Surrogate-model predictions for materials that may not exist (not first-principles results)

orthorhombic CaSb2O5 (Pmmn, no. 59)
functional: ML-r2SCAN+U
mean linear thermal expansion at 300 K: 9 ppm/K

Y2HoInO6 (Pnc2)
functional: ML-r2SCAN, quasi-harmonic to first order
mean linear thermal expansion at 300 K by r2SCAN: 7 10⁻⁶/K

cubic YN (Fm-3m, no. 225)
functional: ML-DFT (r2SCAN)
mean linear thermal expansion at 300 K: 9 ppm/K

cubic Tl2HgPdF6 (Fm-3m, no. 225)
functional: ML-r2SCAN, quasi-harmonic to first order
mean linear thermal expansion at 300 K by r2SCAN: 16 10⁻⁶/K

trigonal CaY3Ge3 (P3m1, no. 156)
functional: ML-DFT (r2SCAN)
mean linear thermal expansion at 300 K: 13 ppm/K

cubic Ta3Pt (Pm-3n, no. 223)
functional: ML-r2SCAN, quasi-harmonic to first order
mean linear thermal expansion at 300 K by r2SCAN: 6 10⁻⁶/K

cubic Mn6Co2N (Fm-3m, no. 225)
functional: ML-r2SCAN, quasi-harmonic to first order
mean linear thermal expansion at 300 K by r2SCAN: 12 10⁻⁶/K

rhombohedral Mg3B4O (R3, no. 146)
functional: ML-DFT (r2SCAN)
mean linear thermal expansion at 300 K: 10 ppm/K

orthorhombic Rh3Sb (Pmmn, no. 59)
functional: ML-r2SCAN, quasi-harmonic to first order
mean linear thermal expansion at 300 K by r2SCAN: 11 10⁻⁶/K

orthorhombic MoC (Cmcm, no. 63)
functional: ML-DFT (r2SCAN)
mean linear thermal expansion at 300 K: 5 ppm/K

LaZrCu2 (P4mm)
functional: ML-r2SCAN, quasi-harmonic to first order
mean linear thermal expansion at 300 K by r2SCAN: 11 10⁻⁶/K

MgSe (F-43m)
functional: ML-r2SCAN, quasi-harmonic to first order
mean linear thermal expansion at 300 K by r2SCAN: 6 10⁻⁶/K

orthorhombic CaPd3O6 (Cmmm, no. 65)
functional: ML-r2SCAN, quasi-harmonic to first order
mean linear thermal expansion at 300 K by r2SCAN: 6 10⁻⁶/K

ZnSn2O5 (Cmcm)
functional: ML-r2SCAN, quasi-harmonic to first order
mean linear thermal expansion at 300 K by r2SCAN: 6 10⁻⁶/K

cubic SrRh2 (Fd-3m, no. 227)
functional: ML-r2SCAN, quasi-harmonic to first order
mean linear thermal expansion at 300 K by r2SCAN: 13 10⁻⁶/K

monoclinic Mg5FeO6 (C2/m, no. 12)
functional: ML-r2SCAN+U
mean linear thermal expansion at 300 K: 10 ppm/K

monoclinic Y3SbP (Cc, no. 9)
functional: ML-r2SCAN, quasi-harmonic to first order
mean linear thermal expansion at 300 K by r2SCAN: 11 10⁻⁶/K

Cs2ZrAs2 (Ibam)
functional: ML-r2SCAN+rVV10
mean linear thermal expansion at 300 K: 18 ppm/K

orthorhombic Zr2Ge3Si (Pmma, no. 51)
functional: ML-DFT (r2SCAN)
mean linear thermal expansion at 300 K: 10 ppm/K

rhombohedral Ga2GeSe (R-3m, no. 166)
functional: ML-DFT (r2SCAN)
mean linear thermal expansion at 300 K: 10 ppm/K

orthorhombic ScGa (Pnma, no. 62)
functional: ML-r2SCAN, quasi-harmonic to first order
mean linear thermal expansion at 300 K by r2SCAN: 12 10⁻⁶/K

triclinic Bi8Te8At7I (P-1, no. 2)
functional: ML-r2SCAN+rVV10
mean linear thermal expansion at 300 K: 17 ppm/K

cubic La2PbS4 (Fd-3m, no. 227)
functional: ML-r2SCAN, quasi-harmonic to first order
mean linear thermal expansion at 300 K by r2SCAN: 7 10⁻⁶/K

cubic ScZrNi2 (Fm-3m, no. 225)
functional: ML-DFT (r2SCAN)
mean linear thermal expansion at 300 K: 11 ppm/K

Ru2Co21Nb6 (I-4c2)
functional: ML-DFT (r2SCAN)
mean linear thermal expansion at 300 K: 9 ppm/K

cubic NbVMo2 (Fm-3m, no. 225)
functional: ML-r2SCAN, quasi-harmonic to first order
mean linear thermal expansion at 300 K by r2SCAN: 6 10⁻⁶/K

hexagonal ScRuAs (P-62m, no. 189)
functional: ML-r2SCAN, quasi-harmonic to first order
mean linear thermal expansion at 300 K by r2SCAN: 10 10⁻⁶/K

orthorhombic Cs7Ca7CdIn16Au5O34 (Pnma, no. 62)
functional: ML-r2SCAN, quasi-harmonic to first order
mean linear thermal expansion at 300 K by r2SCAN: 9 10⁻⁶/K

orthorhombic Ti3Cu9Mo4 (Immm, no. 71)
functional: ML-r2SCAN, quasi-harmonic to first order
mean linear thermal expansion at 300 K by r2SCAN: 10 10⁻⁶/K

tetragonal Cd3ZnTe4 (I-42m, no. 121)
functional: ML-r2SCAN, quasi-harmonic to first order
mean linear thermal expansion at 300 K by r2SCAN: 7 10⁻⁶/K

orthorhombic AcAlS3 (Pnma, no. 62)
functional: ML-DFT (r2SCAN)
mean linear thermal expansion at 300 K: 12 ppm/K

cubic GaSi7 (P-43m, no. 215)
functional: ML-DFT (r2SCAN)
mean linear thermal expansion at 300 K: 4 ppm/K